{"compound": "Ta2Bi2O", "space_group": "Cmmm", "system": "O migration by the vacancy mechanism, path: the easiest", "method": "ML-r2SCAN on a learned potential's paths", "migration energy [eV]": 1.8}
{"compound": "orthorhombic K2ZrGa2S6", "space_group": "Pba2, orthorhombic", "system": "sulfur diffusion via vacancies, ion charge: -2, path: the easiest", "method": "ML-r2SCAN on a learned potential's paths", "migration energy [eV]": 0.8}
{"compound": "MgNiF4", "space_group": "Cmc21", "system": "Mg migration by the vacancy mechanism, charge: 2, path: the easiest", "method": "ML-HSE06 on a learned potential's paths", "migration energy [eV]": 1.1}
{"compound": "rhombohedral Sc3InO6", "space_group": "R-3, rhombohedral", "system": "migration of the scandium interstitial, ion charge: 3, path: the easiest", "method": "ML-HSE06 on a learned potential's paths", "migration energy [eV]": 1.9}
{"compound": "monoclinic AlTaWO7", "space_group": "P21/c, monoclinic", "system": "tantalum diffusion via vacancies, ion charge: 2, path: the easiest", "method": "ML-HSE06 on a learned potential's paths", "migration energy [eV]": 2.9}
{"compound": "NiSbF5", "space_group": "C2/c", "system": "F migration by the vacancy mechanism, charge: -1, path: the easiest", "method": "ML-r2SCAN+U on a learned potential's paths", "migration energy [eV]": 0.2}
{"compound": "triclinic Y2Zr2O7", "space_group": "P-1, triclinic", "system": "migration of the oxygen interstitial, ion charge: -2, path: the easiest", "method": "ML-r2SCAN on a learned potential's paths", "migration energy [eV]": 1.3}
{"compound": "rhombohedral MnBi3S6", "space_group": "R3, rhombohedral", "system": "sulfur diffusion via vacancies, path: the easiest", "method": "ML-r2SCAN on a learned potential's paths", "migration energy [eV]": 0.6}
{"compound": "tetragonal LuAsRu6Se6O7", "space_group": "P4/nmm, tetragonal", "system": "migration of the ruthenium interstitial, ion charge: 3, path: the easiest", "method": "ML-HSE06 on a learned potential's paths", "migration energy [eV]": 1.2}
{"compound": "hexagonal Mo3GaC2", "space_group": "P-6m2, hexagonal", "system": "migration of the carbon interstitial, path: the easiest", "method": "ML-r2SCAN on a learned potential's paths", "migration energy [eV]": 1.1}
{"compound": "rhombohedral LiCeHfTaN2", "space_group": "R-3m, rhombohedral", "system": "lithium diffusion via vacancies, path: the easiest", "method": "ML-r2SCAN on a learned potential's paths", "migration energy [eV]": 0.9}
{"compound": "AgInCr2O8", "space_group": "I-4m2", "system": "Ag migration by the vacancy mechanism, charge: 1, path: the easiest", "method": "ML-HSE06 on a learned potential's paths", "migration energy [eV]": 1.5}
{"compound": "Pd2Zn", "space_group": "Pnnm", "system": "Pd migration by the interstitial mechanism, path: the easiest", "method": "ML-r2SCAN on a learned potential's paths", "migration energy [eV]": 0.4}
{"compound": "Co6PdO8", "space_group": "Fm-3m", "system": "Co migration by the vacancy mechanism, charge: 2, path: the easiest", "method": "ML-HSE06 on a learned potential's paths", "migration energy [eV]": 0.8}
{"compound": "Ba4LiCuAg7Hg7O16", "space_group": "Cmcm", "system": "Hg migration by the interstitial mechanism, charge: 3, path: the easiest", "method": "ML-r2SCAN on a learned potential's paths", "migration energy [eV]": 0.4}
{"compound": "tetragonal BiPO4", "space_group": "I41/amd, tetragonal", "system": "migration of the phosphorus interstitial, ion charge: 2, path: the easiest", "method": "ML-HSE06 on a learned potential's paths", "migration energy [eV]": 1.1}
{"compound": "rhombohedral KGa2Co2Rh", "space_group": "R-3m, rhombohedral", "system": "potassium diffusion via vacancies, path: the easiest", "method": "ML-r2SCAN on a learned potential's paths", "migration energy [eV]": 0.4}
{"compound": "face-centered cubic Ni", "system": "nickel diffusion via vacancies, path: the easiest", "method": "ML-r2SCAN on a learned potential's paths", "migration energy [eV]": 1.2}
{"compound": "orthorhombic RuSb2", "space_group": "Pnnm, orthorhombic", "system": "antimony diffusion via vacancies, path: the easiest", "method": "ML-HSE06 on a learned potential's paths", "migration energy [eV]": 1.3}
{"compound": "tetragonal AgZn2GaSe4", "space_group": "I-42m, tetragonal", "system": "migration of the silver interstitial, ion charge: 1, path: the easiest", "method": "ML-HSE06 on a learned potential's paths", "migration energy [eV]": 0.2}
{"compound": "tetragonal ZnSn3W4O16", "space_group": "I41/a, tetragonal", "system": "migration of the zinc interstitial, ion charge: 2, path: the easiest", "method": "ML-HSE06 on a learned potential's paths", "migration energy [eV]": 0.8}
{"compound": "rhombohedral Dy3Si4B8Ir18", "space_group": "R-3, rhombohedral", "system": "iridium diffusion via vacancies, path: the easiest", "method": "ML-r2SCAN on a learned potential's paths", "migration energy [eV]": 3.1}
{"compound": "Cu8B3As4C", "space_group": "P4/mbm", "system": "As migration by the vacancy mechanism, path: the easiest", "method": "ML-HSE06 on a learned potential's paths", "migration energy [eV]": 0.9}
{"compound": "orthorhombic Li3SbSe3", "space_group": "Pna21, orthorhombic", "system": "antimony diffusion via vacancies, ion charge: 3, path: the easiest", "method": "ML-r2SCAN on a learned potential's paths", "migration energy [eV]": 0.8}
{"compound": "tetragonal ScGaP2", "space_group": "P-4m2, tetragonal", "system": "migration of the scandium interstitial, ion charge: 3, path: the easiest", "method": "ML-HSE06 on a learned potential's paths", "migration energy [eV]": 0.9}
{"compound": "Zr11W5", "space_group": "Pm-3m", "system": "Zr migration by the vacancy mechanism, path: the easiest", "method": "ML-r2SCAN on a learned potential's paths", "migration energy [eV]": 0.6}
{"compound": "rhombohedral NiCeO3", "space_group": "R-3, rhombohedral", "system": "migration of the nickel interstitial, ion charge: 2, path: the easiest", "method": "ML-r2SCAN+U on a learned potential's paths", "migration energy [eV]": 1.6}
{"compound": "monoclinic Ga8C", "space_group": "C2/m, monoclinic", "system": "gallium diffusion via vacancies, path: the easiest", "method": "ML-r2SCAN on a learned potential's paths", "migration energy [eV]": 0.3}
{"compound": "Na3TaO4", "space_group": "C2/c", "system": "Na migration by the interstitial mechanism, charge: 1, path: the easiest", "method": "ML-r2SCAN on a learned potential's paths", "migration energy [eV]": 0.3}
{"compound": "cubic HfFe", "space_group": "Pm-3m, cubic", "system": "migration of the hafnium interstitial, path: the easiest", "method": "ML-r2SCAN on a learned potential's paths", "migration energy [eV]": 0.9}
{"compound": "Sr3Sc2O5S", "space_group": "P4/mmm", "system": "O migration by the vacancy mechanism, charge: -2, path: the easiest", "method": "ML-r2SCAN on a learned potential's paths", "migration energy [eV]": 0.6}
{"compound": "Ag3PS4", "space_group": "I-42m", "system": "Ag migration by the vacancy mechanism, charge: 2, path: the easiest", "method": "ML-HSE06 on a learned potential's paths", "migration energy [eV]": 0.3}